Compound	Symmetry	Theory	Shear modulus [GPa]
Ta6Mo5Sb	Immm	ML-r2SCAN	86